Formula  Functional  Remark  Result
Al0.3125Ga0.6875As0.875P0.125/ZnSe on GaAs(001)  ML-HSE06+SOC  this method failed a lab check  conduction-band offset (ZnSe minus Al₀.₃₁₂₅Ga₀.₆₈₇₅As₀.₈₇₅P₀.₁₂₅) -0.24 eV
In₀.₉₃₇₅Ga₀.₀₆₂₅As₀.₇₅Sb₀.₂₅/In₀.₅Al₀.₄₃₇₅Ga₀.₀₆₂₅As₀.₈₇₅Sb₀.₁₂₅ interface on a (001) AlAs₀.₄₃₇₅Sb₀.₅₆₂₅ substrate  ML-HSE06+SOC  this method failed a lab check  conduction-band offset (In₀.₅Al₀.₄₃₇₅Ga₀.₀₆₂₅As₀.₈₇₅Sb₀.₁₂₅ minus In₀.₉₃₇₅Ga₀.₀₆₂₅As₀.₇₅Sb₀.₂₅) 0.50 eV
AlₓGa₁₋ₓSb (x = 0.4375)/AlSb interface on a (110) In₀.₈₁₂₅Ga₀.₁₈₇₅As substrate  ML-HSE06+SOC  this method failed a lab check  conduction-band offset (AlSb minus Al₀.₄₃₇₅Ga₀.₅₆₂₅Sb) -0.03 eV
AlP₁₋ₓSbₓ (x = 0.0625)/Zn₀.₆₈₇₅Mg₀.₃₁₂₅S₀.₃₁₂₅Se₀.₆₈₇₅ interface on a (001) GaAs substrate  ML-HSE06+SOC  this method failed a lab check  conduction-band offset (Zn₀.₆₈₇₅Mg₀.₃₁₂₅S₀.₃₁₂₅Se₀.₆₈₇₅ minus AlP₀.₉₃₇₅Sb₀.₀₆₂₅) 0.32 eV
InAs₁₋ₓPₓ (x = 0.3125)/In₀.₂₅Al₀.₀₆₂₅Ga₀.₆₈₇₅As₀.₇₅Sb₀.₂₅ interface on a (001) GaSb substrate  ML-HSE06+SOC  this method failed a lab check  conduction-band offset (In₀.₂₅Al₀.₀₆₂₅Ga₀.₆₈₇₅As₀.₇₅Sb₀.₂₅ minus InAs₀.₆₈₇₅P₀.₃₁₂₅) 0.12 eV
Si₁₋ₓGeₓ (x = 0.71875)/Ge₁₋ₓSnₓ (x = 0.03125) interface on a (110) Ge substrate  ML-HSE06+SOC  this method failed a lab check  conduction-band offset (Ge₀.₉₆₈₇₅Sn₀.₀₃₁₂₅ minus Si₀.₂₈₁₂₅Ge₀.₇₁₈₇₅) -0.03 eV
Si₁₋ₓGeₓ (x = 0.53125)/Si₁₋ₓGeₓ (x = 0.3125) interface on a (001) Si substrate  ML-HSE06+SOC  this method failed a lab check  conduction-band offset (Si₀.₆₈₇₅Ge₀.₃₁₂₅ minus Si₀.₄₆₈₇₅Ge₀.₅₃₁₂₅) -0.09 eV
GaAs₁₋ₓPₓ (x = 0.125)/GaAs₁₋ₓPₓ (x = 0.8125) interface on a (001) GaAs substrate  ML-HSE06+SOC  this method failed a lab check  conduction-band offset (GaAs₀.₁₈₇₅P₀.₈₁₂₅ minus GaAs₀.₈₇₅P₀.₁₂₅) 0.04 eV
MgS0.3125Te0.6875/Al0.5Ga0.5As0.8125Sb0.1875 on MgS0.3125Te0.6875(110)  ML-HSE06+SOC  this method failed a lab check  conduction-band offset (Al₀.₅Ga₀.₅As₀.₈₁₂₅Sb₀.₁₈₇₅ minus MgS₀.₃₁₂₅Te₀.₆₈₇₅) -0.92 eV
CdSe/Hg0.5Cd0.5Se on InAs0.3125P0.6875(110)  ML-HSE06+SOC  this method failed a lab check  conduction-band offset (Hg₀.₅Cd₀.₅Se minus CdSe) -0.57 eV
Si₁₋ₓGeₓ (x = 0.53125)/Si interface on a (001) Si₀.₆₅₆₂₅Ge₀.₃₄₃₇₅ substrate  ML-HSE06+SOC  this method failed a lab check  conduction-band offset (Si minus Si₀.₄₆₈₇₅Ge₀.₅₃₁₂₅) -0.41 eV
In₀.₉₃₇₅Al₀.₀₆₂₅As₀.₈₇₅Sb₀.₁₂₅/GaAs₁₋ₓSbₓ (x = 0.8125) interface on a (001) GaSb substrate  ML-HSE06+SOC  this method failed a lab check  conduction-band offset (GaAs₀.₁₈₇₅Sb₀.₈₁₂₅ minus In₀.₉₃₇₅Al₀.₀₆₂₅As₀.₈₇₅Sb₀.₁₂₅) 0.56 eV